A fitted model's guesses

## film of AuBr(001) on cubic ZnS(100)
ML-r2SCAN+rVV10 results
interface dipole: -0.7 eV

## CAu6Ga (C2/m)
ML-r2SCAN meta-GGA results
universal anisotropy index: 2.5

## CrTeO₄ (C2/m)
ML-r2SCAN+rVV10 results
Debye temperature of the mean phonon frequency: 766 K

## Rb₄PtGeSe₆ (P4/mbm)
ML-r2SCAN+rVV10 shifted to the HSE06 gap results
onset of direct absorption at 1 per μm: 2.3 eV

## Ba₂La₂Si₂ClO₇F₃ (P1̄)
ML-r2SCAN meta-GGA results
estimated gap slope with log volume: -4.5 eV

## Cs15Rb2SrCd7Cl33 (R3)
ML-HSE06 hybrid DFT results
refractive index: 1.60

## Mg₂PdGaAu₄ (P4/mmm)
ML-r2SCAN meta-GGA results
reflectance (dip in reflectance): 63 %

## Mo11Co5 (Pm)
ML-r2SCAN meta-GGA results
spin polarisation of current: -6 %

## Sn8O13 (R-3)
ML-r2SCAN+U results
longitudinal sound speed: 4.2 km/s

## FeGa₂AlO₆ (R3)
ML-r2SCAN+U and HSE06 results
reflectance below the gap: 0.11

## amorphous Zn61Ni33In6 oxide
ML-r2SCAN+rVV10 results
remark: a learned potential made the glass
mean bond length: 2.02 Å

## Ti4Sn2Pd3Ru2Rh3 (Pmm2)
ML-r2SCAN meta-GGA results
states at Fermi level: 0.50 per eV per atom